At the ML-r²SCAN level, La2 Sn1 Zn3 (Fmmm) shows a wavelength (dip in reflectance) of 526 nm.

According to ML-r²SCAN, N2 Pd1 (I4/mmm) has a wavelength (dip in reflectance) of 513 nm.

According to ML-r2SCAN+rVV10, Pa2 Te1 (P4/nmm) has a wavelength (dip in reflectance) of 453 nm.

At the ML-r²SCAN level, La6NbCoNi4Pd (Amm2) shows a wavelength (dip in reflectance) of 480 nm.

According to ML-r²SCAN, In2BiRu15WO40 (F222) has a wavelength (dip in reflectance) of 520 nm.

At the ML-r²SCAN level, Fe2Co2Ni (P4/mbm) shows a wavelength (dip in reflectance) of 521 nm.

At the ML-r²SCAN level, Co1 La1 Sn3 (I4mm) shows a wavelength (dip in reflectance) of 445 nm.

At the ML-r²SCAN level, B2 Te1 V2 (I4/mmm) shows a wavelength (dip in reflectance) of 467 nm.